Surrogate-model predictions

Q: What does ML-predicted r²SCAN+rVV10 give for the BaTiO3(100) [Amm2]/Cs2Se3(010) [Cmc21] interface?
A: The work per unit area to separate the interface into two free surfaces is 0.6 J m-2.

Task: estimate the ML-predicted r²SCAN+rVV10 result for the Si2N2O(100) [Cmc21]/AlPO4(10-10) [P3121] interface.
Answer: work per unit area to separate the interface into two free surfaces 2.4 J m-2

Task: estimate the ML-predicted r²SCAN+rVV10 result for Pnma CaZrO3(100) on Fd-3m Si(100).
Answer: work per unit area to separate the interface into two free surfaces 1.8 J m-2

Q: What does ML-predicted r²SCAN+rVV10 give for the Ho2O2Se(01-11) [P-3m1]/KCl(110) [Fm-3m] interface?
A: The work per unit area to separate the interface into two free surfaces is 0.4 J m-2.

Q: What does ML-predicted r²SCAN+rVV10 give for Ni2B(112) with a Ce(111) overlayer (remark: this method has passed no lab check, and failed one on pairs that react)?
A: The reversible work per unit area to separate the interface into two free surfaces is 3.8 J m-2.

Task: estimate the ML-predicted r²SCAN+rVV10 result for the CuInS2(101) [I-42d]/ZnCN2(110) [I-42d] interface.
Answer: work per unit area to separate the interface into two free surfaces 0.9 J m-2

Task: estimate the ML-predicted r²SCAN+rVV10 result for the Co(100) [Fm-3m]/AuSn(10-10) [P63/mmc] interface.
Answer: work per unit area to separate the interface into two free surfaces 2.5 J m-2

Task: estimate the ML-predicted r²SCAN+rVV10 result for the Pb2O3(100) [P21/c]/Sr2Nb2O7(010) [Cmc21] interface.
Answer: work per unit area to separate the interface into two free surfaces 1 J m-2

Q: What does ML-predicted r²SCAN+rVV10 give for Pm-3m MgAu(111) on Pm-3m CuAu3(110)?
A: The work per unit area to separate the interface into two free surfaces is 2.7 J m-2.

Q: What does ML-predicted r²SCAN+rVV10 give for Fm-3m Na2S(110) on Pm-3m CsPbBr3(110)?
A: The work per unit area to separate the interface into two free surfaces is 0.5 J m-2.

Q: What does ML-predicted r²SCAN+rVV10 give for Nb(110) on OsO2(101) (rutile structure) (remark: this method has passed no lab check, and failed one on pairs that react)?
A: The reversible work per unit area to separate the interface into two free surfaces is 4.6 J m-2.

Task: estimate the ML-predicted r²SCAN+rVV10 result for the ThNi2(10-10) [P6/mmm]/TiNiSn(110) [F-43m] interface (remark: this method failed a lab check: work of separation).
Answer: work per unit area to separate the interface into two free surfaces 3.7 J m-2

Q: What does ML-predicted r²SCAN+rVV10 give for InTaO4(010) with a Sc(0001) overlayer (remark: this method failed a lab check: a work of adhesion's change between two substrates)?
A: The reversible work per unit area to separate the interface into two free surfaces is 3.4 J m-2.

Task: estimate the ML-predicted r²SCAN+rVV10 result for I-4 InPS4(100) on Ibam SiSe2(110).
Answer: work per unit area to separate the interface into two free surfaces 0.2 J m-2

Q: What does ML-predicted r²SCAN+rVV10 give for the ZnSnP2(101) [I-42d]/ScPO4(100) [I41/amd] interface?
A: The work per unit area to separate the interface into two free surfaces is 0.4 J m-2.

Q: What does ML-predicted r²SCAN+rVV10 give for the Si3Ge(210) [P-4m2] [diamond structure (310)]/FeP2(101) [Pnnm] interface?
A: The work per unit area to separate the interface into two free surfaces is 2.3 J m-2.

Q: What does ML-predicted r²SCAN+rVV10 give for the Tl(10-11) [P63/mmc]/BaO2(110) [I4/mmm] interface (remark: this method failed a lab check: work of separation)?
A: The work per unit area to separate the interface into two free surfaces is 0.4 J m-2.

Q: What does ML-predicted r²SCAN+rVV10 give for the LuS(100) [Fm-3m]/SrNbO3(010) [Pnma] interface?
A: The work per unit area to separate the interface into two free surfaces is 1.6 J m-2.

Q: What does ML-predicted r²SCAN+rVV10 give for R3m MoS2(0001) on R-3m LiCoO2(0001)?
A: The work per unit area to separate the interface into two free surfaces is 0.5 J m-2.

Q: What does ML-predicted r²SCAN+rVV10 give for the MgGeP2(110) [I-42d]/MgSiAs2(110) [I-42d] interface?
A: The work per unit area to separate the interface into two free surfaces is 1.7 J m-2.

Q: What does ML-predicted r²SCAN+rVV10 give for Os(0001) on Al2O3(100) (β-gallia structure) (remark: this method failed a lab check: a work of adhesion's change between two substrates)?
A: The reversible work per unit area to separate the interface into two free surfaces is 0.7 J m-2.

Q: What does ML-predicted r²SCAN+rVV10 give for the Y4C5(100) [Pbam]/RbHoSe2(0001) [R-3m] interface (remark: this method failed a lab check: work of separation)?
A: The work per unit area to separate the interface into two free surfaces is 0.4 J m-2.

Task: estimate the ML-predicted r²SCAN+rVV10 result for the Ag3PO4(110) [P-43n]/PtAs2(110) [Pa-3] interface.
Answer: work per unit area to separate the interface into two free surfaces 1.4 J m-2

Task: estimate the ML-predicted r²SCAN+rVV10 result for the ScPt3(110) [Pm-3m]/NbAs2(20-1) [C2/m] interface.
Answer: work per unit area to separate the interface into two free surfaces 3.1 J m-2

Task: estimate the ML-predicted r²SCAN+rVV10 result for Pm-3m Cu3Au(110) on Fd-3m NdMg2(111).
Answer: work per unit area to separate the interface into two free surfaces 2.7 J m-2

Q: What does ML-predicted r²SCAN+rVV10 give for the Hf2Te(001) [C2/m]/HfGe2(010) [Cmcm] interface?
A: The work per unit area to separate the interface into two free surfaces is 1.8 J m-2.

Task: estimate the ML-predicted r²SCAN+rVV10 result for the CoGe2(110) [Cmce]/CrB4(001) [Pnnm] interface.
Answer: work per unit area to separate the interface into two free surfaces 3.5 J m-2

Q: What does ML-predicted r²SCAN+rVV10 give for Sr-terminated SrHfO3(010) with a Pb(001) overlayer (remark: this method failed a lab check: a work of adhesion's change between two substrates)?
A: The reversible work per unit area to separate the interface into two free surfaces is 0.6 J m-2.

Q: What does ML-predicted r²SCAN+rVV10 give for the YAg(100) [Pm-3m]/BeSe(100) [F-43m] interface (remark: this method failed a lab check: work of separation)?
A: The work per unit area to separate the interface into two free surfaces is 2.1 J m-2.

Task: estimate the ML-predicted r²SCAN+rVV10 result for the PrSF(001) [P4/nmm]/SrS(100) [Fm-3m] interface.
Answer: work per unit area to separate the interface into two free surfaces 0.4 J m-2

Task: estimate the ML-predicted r²SCAN+rVV10 result for Pnma Co2Si(100) on C2/m Ca3V2O8(100) (remark: this method failed a lab check: work of separation).
Answer: work per unit area to separate the interface into two free surfaces 1.6 J m-2

Task: estimate the ML-predicted r²SCAN+rVV10 result for the Tm(0001) [P63/mmc]/MoP2(010) [Cmc21] interface.
Answer: work per unit area to separate the interface into two free surfaces 3.5 J m-2